Q: What does ML-r2SCAN shifted to the HSE06 gap give for ThFe4P12 (thorium iron phosphide) (P-1, No. 2)?
A: The long-wavelength limit of the optical refractive index n∞ is 4.1.

Task: estimate the ML-r2SCAN+rVV10 shifted to the HSE06 gap result for RbAtBr2 (R-3m).
Answer: long-wavelength limit of the optical refractive index n∞ 1.9